Every entry in this file is a machine-learned estimate of what the listed functional would return, not a calculated or measured result. Some random noise has been added.

Result for a Cr–N defect pair (Cr_{Si}–Nᵢ) in zinc-blende Si₀.₅Ge₀.₅ (F4̄3m, #216, an ordered alloy), ML-predicted HSE06 level, complex binding energy (> 0 is attractive) for neutral defects: 2.3 eV.
For the stepwise interstitial binding energy for a vacancy whose nearest neighbours include three N in diamond-cubic Ge (Fd-3m) after capturing an interstitial Pd atom (remark: all defects neutral), the ML-predicted HSE06 value is 1.5 eV.
For the interstitial-to-cluster binding energy of an interstitial Ru atom trapped by the GeV cluster in Si (remark: all defects neutral), ML-predicted HSE06 yields about 4.6 eV.
The entry for the C–Nb complex (C_i–Nb_Si) in zinc-blende Si0.5Ge0.5 (chemically ordered alloy) records the ML-predicted HSE06 Eb (neutral pair from neutral constituents, energy cost of separating the pair) as 2.4 eV.
